At the ML-r2SCAN with spin–orbit coupling level, Mn2H6CdCl2N10 in P21/c shows a valence spin splitting of 0.00 meV.

According to ML-r2SCAN with spin–orbit coupling, Rb2CaCe2Se6 in C2/m has a valence spin splitting of 0.00 meV.

According to ML-r2SCAN with spin–orbit coupling, CoF3 in P21/c has a valence spin splitting of 0.00 meV.

At the ML-r2SCAN with spin–orbit coupling level, TlRbGa2As2O7 in Imm2 shows a valence spin splitting of 1.58 meV.

At the ML-r2SCAN with spin–orbit coupling level, Sr(NH3)2I2 in C2/m shows a valence spin splitting of 0.00 meV.

At the ML-r2SCAN with spin–orbit coupling level, La3PdSc5O14 in P321 shows a valence spin splitting of 2.67 meV.

According to ML-r2SCAN with spin–orbit coupling, N5H6O6U in P21/c has a valence spin splitting of 0.00 meV.

According to ML-r2SCAN with spin–orbit coupling, LaSc3Be2Zn2Se10 in Cc has a valence spin splitting of 0.00 meV.

At the ML-r2SCAN with spin–orbit coupling level, Cs2MgP4O12 in I-4 shows a valence spin splitting of 0.50 meV.

According to ML-r2SCAN with spin–orbit coupling, C18H18N4S6 in P1 has a valence spin splitting of 0.08 meV.

At the ML-r2SCAN with spin–orbit coupling level, Rb4ZrZn2Ge3Te11 in P-1 shows a valence spin splitting of 0.00 meV.

According to ML-r2SCAN with spin–orbit coupling, Ba2ZnThS5 in Cmc21 has a valence spin splitting of 0.02 meV.

At the ML-r2SCAN with spin–orbit coupling level, Bi2PbSeO7 in Ima2 shows a valence spin splitting of 5.63 meV.

At the ML-r2SCAN with spin–orbit coupling level, N19H15FO2 in P-1 shows a valence spin splitting of 0.00 meV.

At the ML-r2SCAN with spin–orbit coupling level, CsRbH2Pt in R3 shows a valence spin splitting of 67.28 meV.

According to ML-r2SCAN with spin–orbit coupling, Na4WSe4S in P212121 has a valence spin splitting of 1.53 meV.